Approximate values: calculated results with some random noise added.

With the approximate HSE06 functional, the E_b for n-type limit, E_F = E_c (isolated defects minus complex) for Si on the B site paired with a missing N atom in cubic boron nitride (F-43m) (remark: v_N can rearrange into a lower defect) works out to about 7.29 eV.
Approximate PBE0 predicts the E(-1/0) - E_VBM for Ca on Hf's site next to interstitial Cu in monoclinic HfO2 (P21/c) to be 2.95 eV.
Our approximate r2SCAN estimate of the segregation energy E_seg from the Si0.5Ge0.5 interior for the Si0.5Ge0.5/Ge(001) heterojunction with an interfacial Ge or Si atom replaced by Al (0.78×10¹⁴/cm²) (remark: the alloy is an ordered stand-in) is about -0.18 eV.
The predicted segregation energy relative to the bulk for a-Ti0.50(Si,Ge)0.50/Si0.5Ge0.5 contact sample #3 with As_Ge at film site #3 (5 Ti + 2 Ge coordination), using approximate HSE06+SOC, is about -1.35 eV.
With the approximate r2SCAN+rVV10 with HSE06 band edges functional, the valence band offset (GaN relative to CaTiO3) for a cubic GaN(110)/orthorhombic CaTiO3(001) junction works out to 2.3 eV.
The predicted E_b for neutral defects (isolated defects minus complex) for F on the O site paired with Zn on the In site in cubic indium oxide, using approximate HSE06, is about 2.53 eV.
Note on Zr on the Al site paired with a missing Al atom in wurtzite aluminum nitride (P6_3mc): E(+1/+2) - E_VBM with approximate PBE0 is about 0.85 eV.
For diffusion of Au-site Nb via Au vacancies in fcc gold, the binding energy of the solute-vacancy pair (positive when bound) expected from approximate r2SCAN is 0.1 eV.
Approximate r2SCAN+rVV10 with HSE06 band edges | BiOCl on Mg(OH)2 (remark: unreliable, as it has next to no gap; this method failed a lab check: barrier for holes) | valence band offset (Mg(OH)2 relative to BiOCl) | about 1.8 eV
For a system consisting of Bi substituting for Ge or Si at the Si0.5Ge0.5/Si(111) heterointerface (1.95×10¹⁴/cm²) (remark: the alloy is an ordered stand-in), the approximate r2SCAN dopant energy on the Si lattice site in the third Si atomic layer from the interface, relative to the primary interface site is 0.00 eV.
The predicted E(-1/+2) - E_VBM for N on the O site paired with a Zn-on-Ga antisite defect in monoclinic IGZO (P2/m, long-range-ordered alloy) (remark: the host may rearrange around N_O–Zn_Ga(+2)), using approximate HSE06, is about 1.69 eV.
Going by approximate r2SCAN, the highest transition state energy for dopant hopping for diffusion of O-site N via O vacancies in rhombohedral lanthanum aluminate (q=+1) should be about 2.02 eV.
The segregation energy relative to the bulk that approximate HSE06+SOC assigns to the Al_Si defect with 1 Ge and 3 Si in its coordination shell at site 1 in plane 3 of the Si0.5Ge0.5/a-Ti0.50(Si,Ge)0.50 junction (wide sample 3) is -0.45 eV.
Applied to B in place of Al or Ga at the interface of Al0.25Ga0.75As on GaAs(001) (1.56×10¹⁴ per cm²), approximate HSE06 gives the segregation energy E_seg from the Al0.25Ga0.75As interior as about 0.03 eV.
The entry for diffusion of W-site Cr via W vacancies in bcc tungsten (remark: The final single points moved r2SCAN's barrier by +0.25 eV, so it depends on the k-points, or on which electronic state a run finds) records the approximate r2SCAN binding energy of the solute-vacancy pair (positive when bound) as about 0.0 eV.
The entry for Br as an interstitial at the interface of Si0.75Ge0.25 on Si(001) (1.69×10¹⁴ per cm²) (remark: the alloy is an ordered stand-in) records the approximate r2SCAN transfer energy from bulk Si to bulk Si0.75Ge0.25 as about -0.3 eV.
